Surrogate-model predictions

When the BaSnF6(10-10)/SrSe(100) interface is calculated with surrogate r2SCAN+rVV10, the work of separation is 0.35 J/m^2.

We ran surrogate r2SCAN+rVV10 on Ti$_2$N (210) on a LaRh (111) substrate and found that its work of separation is 2.89 J/m^2.

When Ca (001)/MoO$_2$ (100) (tugarinovite type) is calculated with surrogate r2SCAN+rVV10 (remark: this method has passed no lab check, and failed one on pairs that react), the work of separation is 2.44 J/m^2.

We ran surrogate r2SCAN+rVV10 on I4/m Nb21S8(100) on Pm-3m TmIn3(111) and found that its work of separation is 2.24 J/m^2.

We ran surrogate r2SCAN+rVV10 on Be (0001)/WSi$_2$ (101) (molybdenum disilicide type) (remark: this method has passed no lab check, and failed one on pairs that react) and found that its work of separation is 2.84 J/m^2.

We ran surrogate r2SCAN+rVV10 on BaO (100) on a CuCl (110) substrate and found that its work of separation is 0.36 J/m^2.

When Pb (110) on a TaS$_3$ (10$\bar{2}$) substrate is calculated with surrogate r2SCAN+rVV10, the work of separation is 0.45 J/m^2.

When TiAl (110) on an Au (111) substrate is calculated with surrogate r2SCAN+rVV10, the work of separation is 3.16 J/m^2.

We ran surrogate r2SCAN+rVV10 on Er (10$\bar{1}$0) on a LaMg (110) substrate and found that its work of separation is 1.8 J/m^2.

When c-BN (110) on a BeTe (110) substrate is calculated with surrogate r2SCAN+rVV10, the work of separation is 0.24 J/m^2.

When R-3m Ti8C5(01-12) on P4/mmm FeNi(101) is calculated with surrogate r2SCAN+rVV10, the work of separation is 3.5 J/m^2.

We ran surrogate r2SCAN+rVV10 on LiF (100) on a SnF$_4$ (001) substrate and found that its work of separation is 0.15 J/m^2.

We ran surrogate r2SCAN+rVV10 on CsAu (110) on a BaSnO$_3$ (100) substrate and found that its work of separation is 0.98 J/m^2.

When C2/m NbTe2(20-1) on P63/mmc Mo2GaC(0001) is calculated with surrogate r2SCAN+rVV10, the work of separation is 2.21 J/m^2.

When Ta$_3$B$_2$ (100) on a FeSn (0001) substrate is calculated with surrogate r2SCAN+rVV10, the work of separation is 4.47 J/m^2.

We ran surrogate r2SCAN+rVV10 on TiSi (110) on a ZrS$_3$ (001) substrate (remark: this method failed a lab check: work of separation) and found that its work of separation is 1.88 J/m^2.

We ran surrogate r2SCAN+rVV10 on HfH$_2$ (101) on a SrO$_2$ (001) substrate (remark: this method failed a lab check: work of separation) and found that its work of separation is 0.67 J/m^2.

We ran surrogate r2SCAN+rVV10 on the VN(100)/Cu2ZnGeS4(001) interface (remark: this method failed a lab check: work of separation) and found that its work of separation is 0.81 J/m^2.

We ran surrogate r2SCAN+rVV10 on Zn (0001)/Si$_2$N$_2$O (110) (sinoite type) (remark: this method failed its lab check) and found that its work of separation is 1.21 J/m^2.

When hexagonal C (0001) on a Ni$_2$B (101) substrate is calculated with surrogate r2SCAN+rVV10, the work of separation is 0.62 J/m^2.

We ran surrogate r2SCAN+rVV10 on WC (10$\bar{1}$0) on a Th$_3$N$_4$ (01$\bar{1}$5) substrate (remark: this method failed a lab check: work of separation) and found that its work of separation is 2.13 J/m^2.

When NiAl (110) on a Sr$_2$NI (0001) substrate is calculated with surrogate r2SCAN+rVV10 (remark: this method failed a lab check: work of separation), the work of separation is 0.22 J/m^2.

We ran surrogate r2SCAN+rVV10 on SrMg (111) on an YCu$_5$ (10$\bar{1}$0) substrate and found that its work of separation is 2.17 J/m^2.

When ScB$_{12}$ (110) on a Sc$_3$InN (110) substrate is calculated with surrogate r2SCAN+rVV10, the work of separation is 3.54 J/m^2.